# Predictions of a model fitted to DFT for possibly hypothetical materials (not calculations)

Task: estimate the ML-r²SCAN+rVV10 result for amorphous Ni76Zr24 oxide (remark: a learned potential made the glass).
Answer: gravimetric density 5.68 g/cm^3

Q: What does ML-r²SCAN+rVV10 give for amorphous SnSiTe (atomic ratio Sn:Si:Te = 9:18:73) (remark: a learned potential made the glass)?
A: The gravimetric density is 5.08 g/cm^3.

Q: What does ML-r²SCAN+rVV10 give for amorphous SrGeTeSe (atomic ratio Sr:Ge:Te:Se = 16:9:22:53) (remark: a learned potential made the glass)?
A: The gravimetric density is 4.85 g/cm^3.

Task: estimate the ML-r²SCAN+rVV10 result for amorphous Hf14Ta11.4Y7.2O67.4 (remark: a learned potential made the glass).
Answer: gravimetric density 8.14 g/cm^3

Q: What does ML-r²SCAN+rVV10 give for amorphous Al55Ba24Ti21 oxide (remark: a learned potential made the glass)?
A: The gravimetric density is 3.84 g/cm^3.

Task: estimate the ML-r²SCAN result for amorphous FeCoSiP (atomic ratio Fe:Co:Si:P = 43:22:9:26) (remark: a learned potential made the glass).
Answer: gravimetric density 6.88 g/cm^3

Q: What does ML-r²SCAN+rVV10 give for amorphous Ti17.6Hf13.5Al2.7O66.2 (remark: a learned potential made the glass)?
A: The gravimetric density is 6.27 g/cm^3.

Task: estimate the ML-r²SCAN+rVV10 result for amorphous NiSeS (atomic ratio Ni:Se:S = 6:63:31) (remark: a learned potential made the glass).
Answer: gravimetric density 3.59 g/cm^3

Task: estimate the ML-r²SCAN+rVV10 result for amorphous Zr71Al29 oxide (remark: a learned potential made the glass).
Answer: gravimetric density 4.97 g/cm^3

Task: estimate the ML-r²SCAN+rVV10 result for amorphous Zn16.5Sn14.5Si5.5In2.8O60.7 (remark: a learned potential made the glass).
Answer: gravimetric density 5.68 g/cm^3

Task: estimate the ML-r²SCAN result for amorphous ZrHfGa (atomic ratio Zr:Hf:Ga = 62:28:10) (remark: a learned potential made the glass).
Answer: gravimetric density 8.54 g/cm^3

Task: estimate the ML-r²SCAN+rVV10 result for a-Sn-Al-Ge-O (cation ratio Sn:Al:Ge = 59:34:7) (remark: a learned potential made the glass).
Answer: gravimetric density 5.58 g/cm^3

Task: estimate the ML-r²SCAN+rVV10 result for amorphous Ga66Ag29La5 oxide (remark: a learned potential made the glass).
Answer: gravimetric density 5.91 g/cm^3

Task: estimate the ML-r²SCAN result for amorphous NiWB (atomic ratio Ni:W:B = 63:15:22) (remark: a learned potential made the glass).
Answer: gravimetric density 10.84 g/cm^3

Q: What does ML-r²SCAN+rVV10 give for amorphous Sn22.3Zn8.2Al4.8Ga1.9O62.8 (remark: a learned potential made the glass)?
A: The gravimetric density is 6.04 g/cm^3.

Q: What does ML-r²SCAN+rVV10 give for amorphous Al19.7In8.5Si6.6Ga3.9O61.3 (remark: a learned potential made the glass)?
A: The gravimetric density is 4.09 g/cm^3.

Task: estimate the ML-r²SCAN+rVV10 result for amorphous WSiAs (atomic ratio W:Si:As = 39:23:38) (remark: a learned potential made the glass).
Answer: gravimetric density 10.11 g/cm^3

Q: What does ML-r²SCAN+rVV10 give for amorphous Sn57Hf20Si17Ni6 oxide (remark: a learned potential made the glass)?
A: The gravimetric density is 6.37 g/cm^3.

Task: estimate the ML-r²SCAN+rVV10 result for amorphous TaAsSbSe (atomic ratio Ta:As:Sb:Se = 26:14:38:22) (remark: a learned potential made the glass).
Answer: gravimetric density 7.70 g/cm^3

Q: What does ML-r²SCAN+rVV10 give for amorphous InSbTeSe (atomic ratio In:Sb:Te:Se = 19:25:20:36) (remark: a learned potential made the glass)?
A: The gravimetric density is 5.62 g/cm^3.

Task: estimate the ML-r²SCAN+rVV10 result for amorphous Si35.4Ba3.1O36.9N24.6 (remark: a learned potential made the glass).
Answer: gravimetric density 2.92 g/cm^3

Q: What does ML-r²SCAN+rVV10 give for amorphous Zn37Si8.7O54.3 (remark: a learned potential made the glass)?
A: The gravimetric density is 4.79 g/cm^3.

Task: estimate the ML-r²SCAN result for amorphous Fe42B27Co23Ta8 (remark: a learned potential made the glass).
Answer: gravimetric density 8.81 g/cm^3

Q: What does ML-r²SCAN+rVV10 give for amorphous Ge22Zr7Si4.3O66.7 (remark: a learned potential made the glass)?
A: The gravimetric density is 3.86 g/cm^3.

Task: estimate the ML-r²SCAN+rVV10 result for amorphous Mg79Fe21 oxide (remark: a learned potential made the glass).
Answer: gravimetric density 3.43 g/cm^3

Q: What does ML-r²SCAN+rVV10 give for amorphous B19.4Si12.1Zr5.1O63.4 (remark: a learned potential made the glass)?
A: The gravimetric density is 2.49 g/cm^3.

Q: What does ML-r²SCAN+rVV10 give for amorphous Al46Si34Zr20 oxide (remark: a learned potential made the glass)?
A: The gravimetric density is 3.31 g/cm^3.

Task: estimate the ML-r²SCAN+rVV10 result for amorphous Si90Nb10 oxynitride with 36% N (remark: a learned potential made the glass).
Answer: gravimetric density 2.90 g/cm^3

Q: What does ML-r²SCAN+rVV10 give for amorphous Al27.1Si9P1.5O62.4 (remark: a learned potential made the glass)?
A: The gravimetric density is 2.88 g/cm^3.

Q: What does ML-r²SCAN+rVV10 give for amorphous GaGeSbTe (atomic ratio Ga:Ge:Sb:Te = 20:48:8:24) (remark: a learned potential made the glass)?
A: The gravimetric density is 5.45 g/cm^3.

Q: What does ML-r²SCAN+rVV10 give for amorphous In21.4W7.2Ge5.9O65.5 (remark: a learned potential made the glass)?
A: The gravimetric density is 6.48 g/cm^3.

Q: What does ML-r²SCAN+rVV10 give for amorphous La26.1Ba17.4O56.5 (remark: a learned potential made the glass)?
A: The gravimetric density is 5.78 g/cm^3.